Cu6CoAs2 in P-62m
functional: ML-PBEsol
E_f: 0.01 eV/atom

barium palladium silicide BaPd3Si5 in #38
functional: ML-r²SCAN
E_f: -0.46 eV/atom

Sc6Fe2O in Fm-3m
functional: ML-r2SCAN+rVV10
E_f: -0.65 eV/atom

In2GeS2SeO14 in #163
functional: ML-r2SCAN+U+rVV10
E_f: -1.46 eV/atom

Cu2CrTi3(PO4)6 in #146
functional: ML-r2SCAN+U
E_f: -2.51 eV/atom

magnesium gold germanide Mg3Au4Ge4 in #71
functional: ML-r²SCAN
E_f: -0.17 eV/atom

strontium platinum copper germanide SrPtCuGe2 in #119
functional: ML-r²SCAN
E_f: -0.61 eV/atom

Mn3Co12Ir intermetallic in #38
functional: ML-r²SCAN
E_f: -0.01 eV/atom